Estimates from a network trained on simulations (not simulated directly).

cubic Li₄Sn in P2₁3 was studied in ML-r2SCAN + SOC, where its valence spin splitting equals 7.32 meV. Within ML-r2SCAN + SOC, Ba2Sn6Hg2Se9S4 in P21/m is found to have a valence spin splitting of 0.00 meV. Within ML-r2SCAN + SOC, PbNi(SO4)2 in P-3m1 is found to have a valence spin splitting of 0.00 meV. Within ML-r2SCAN + SOC, monoclinic H₁₂N₂O₅S₆ in C2/c is found to have a valence spin splitting of 0.00 meV. triclinic Bi₆O₂₀PbSb₄ in P1̄ was studied in ML-r2SCAN + SOC, where its valence spin splitting equals 0.00 meV. Within ML-r2SCAN + SOC, triclinic C₂H₅N₃AgO₄PS in P1̄ is found to have a valence spin splitting of 0.00 meV. Within ML-r2SCAN + SOC, monoclinic Bi₃O₁₂Sn₃Y in Pc is found to have a valence spin splitting of 0.83 meV. rhombohedral HISTh in R3m was studied in ML-r2SCAN + SOC, where its valence spin splitting equals 81.26 meV. cubic N₁₁Na₃P₆ in P4₁32 was studied in ML-r2SCAN + SOC, where its valence spin splitting equals 0.01 meV. Within ML-r2SCAN + SOC, C9H11ClSb2O in P-1 is found to have a valence spin splitting of 0.00 meV. monoclinic K₂Li₂O₄Zr in C2/m was studied in ML-r2SCAN + SOC, where its valence spin splitting equals 0.00 meV. Within ML-r2SCAN + SOC, cubic Al₂O₃Sc in F4̄3m is found to have a valence spin splitting of 0.00 meV. Within ML-r2SCAN + SOC, Rb2LaIO6 in P21/c is found to have a valence spin splitting of 0.00 meV. LiSr2CuP2 in P-6m2 was studied in ML-r2SCAN + SOC, where its valence spin splitting equals 0.02 meV. Within ML-r2SCAN + SOC, rhombohedral Ag₃AuO₂ in R3̄m is found to have a valence spin splitting of 0.00 meV. Within ML-r2SCAN + SOC, C18H24Br4I2S8 in C2/m is found to have a valence spin splitting of 0.00 meV. Within ML-r2SCAN + SOC, orthorhombic O₃SbY in Pnma is found to have a valence spin splitting of 0.00 meV. monoclinic AtKO₈S₂ in C2/m was studied in ML-r2SCAN + SOC, where its valence spin splitting equals 0.00 meV. Within ML-r2SCAN + SOC, monoclinic Bi₃GaO₁₂Ti₃ in Pc is found to have a valence spin splitting of 4.36 meV. monoclinic ZrH₁₂C₁₅S₂N₄O₅ in Pm was studied in ML-r2SCAN + SOC, where its valence spin splitting equals 0.03 meV. Within ML-r2SCAN + SOC, monoclinic Br₅Hg₂K in P2₁/m is found to have a valence spin splitting of 0.00 meV. Within ML-r2SCAN + SOC, Ba3V4B4O19 in P63/m is found to have a valence spin splitting of 0.00 meV. Lu6SO12 in R3m was studied in ML-r2SCAN + SOC, where its valence spin splitting equals 1.62 meV. monoclinic magnesium iodate (Mg(IO₃)₂) in P2₁ was studied in ML-r2SCAN + SOC, where its valence spin splitting equals 15.20 meV. Within ML-r2SCAN + SOC, monoclinic Co₄O₂₁Rh₂Si₆ in Pm is found to have a valence spin splitting of 0.06 meV. Within ML-r2SCAN + SOC, monoclinic Ge₂LaNa₃Nb₂NiO₁₄ in C2 is found to have a valence spin splitting of 1.12 meV. monoclinic AlNdO₅Zr in C2/c was studied in ML-r2SCAN + SOC, where its valence spin splitting equals 0.00 meV. monoclinic KSbSnTe₃ in P2₁/m was studied in ML-r2SCAN + SOC, where its valence spin splitting equals 0.00 meV. orthorhombic In₅LiSe₈ in Pbcn was studied in ML-r2SCAN + SOC, where its valence spin splitting equals 0.00 meV. Within ML-r2SCAN + SOC, monoclinic Ag₅Cl₂₂Lu₃Tc₂ in P2₁/c is found to have a valence spin splitting of 0.00 meV. monoclinic CoRhSb₂Zr₂ in P2₁ was studied in ML-r2SCAN + SOC, where its valence spin splitting equals 0.03 meV. Within ML-r2SCAN + SOC, rhombohedral CrGeRbS₂Se₂ in R3 is found to have a valence spin splitting of 24.15 meV.